Approximate values from a learned model for known or invented materials (not first-principles results):

With ML-r2SCAN+rVV10, from the Fermi surface, we obtain for Si$_4$S$_5$ [I4/m] a directionally averaged Drude plasma energy of 4.00 eV.
With ML-r²SCAN, we obtain for Ca2AgGa7 [P-4m2] a plasma frequency of 4.77 eV.
With ML-r²SCAN, we obtain for SrY2Mg3In3 [Imma] a plasma frequency of 2.69 eV.
With ML-r²SCAN, we obtain for Pu2Co5Ni12 [R-3m] a plasma frequency of 2.73 eV.
With ML-r²SCAN, we obtain for Ca$_{12}$Sn$_2$OsRu$_3$ [P$\bar{1}$] a plasma frequency of 1.63 eV.
With ML-r²SCAN, we obtain for NbCr$_2$Re$_9$C$_3$ [P6$_3$/mmc] a plasma frequency of 2.96 eV.
Calculations on Zr2C [P-3m1] with ML-r²SCAN yield a plasma frequency of 3.24 eV.
With ML-r²SCAN, we obtain for V$_3$Zn$_3$Co$_2$IrRh$_3$ [Cm] a plasma frequency of 2.05 eV.
Calculations on TiMoZn4 [F-43m] with ML-r²SCAN yield a plasma frequency of 2.66 eV.
Calculations on Pd$_5$La [Pbca] with ML-r²SCAN yield a plasma frequency of 3.36 eV.
With ML-r²SCAN, we obtain for La$_3$Pu$_3$Bi$_2$C$_2$ [Pnma] a plasma frequency of 0.95 eV.
Calculations on Ca$_2$Co$_3$Ge$_5$ [Pbam] with ML-r²SCAN yield a plasma frequency of 2.23 eV.
Calculations on ThVCN [P4/nmm] with ML-r²SCAN yield an unscreened plasma frequency ω$_p$ from the r²SCAN functional of 3.76 eV.
Calculations on TaOsP [F$\bar{4}$3m] with ML-r²SCAN yield a plasma frequency of 2.25 eV.
Calculations on HfSc$_4$CN$_3$ [P4mm] with ML-r²SCAN yield a plasma frequency of 3.83 eV.
With ML-r²SCAN, we obtain for NaBa4Cd3 [P4/mmm] a plasma frequency of 3.09 eV.
With ML-r²SCAN, we obtain for LaAuGa$_3$ [I$\bar{4}$m2] a plasma frequency of 4.55 eV.
With ML-r²SCAN, we obtain for Ba$_6$Pd$_2$Ga [Fmmm] a plasma frequency of 2.42 eV.
With ML-r²SCAN, we obtain for Ti$_3$FeRh$_2$ [P$\bar{3}$m1] a plasma frequency of 3.87 eV.
Calculations on Tb$_2$Ce$_4$Rh$_3$ [I4mm] with ML-r²SCAN yield a plasma frequency of 1.90 eV.
With ML-r²SCAN, we obtain for RhBiSb [P2$_1$/c] a plasma frequency of 1.27 eV.
With ML-r²SCAN, we obtain for Sn$_2$Ge$_{12}$Pd$_9$Rh [P$\bar{4}$m2] a plasma frequency of 4.22 eV.
With ML-r²SCAN, we obtain for TaBe$_{12}$ [I4/mmm] a plasma frequency of 4.83 eV.
Calculations on YFe$_{12}$B$_6$ [R$\bar{3}$m] with ML-r²SCAN yield a plasma frequency of 3.17 eV.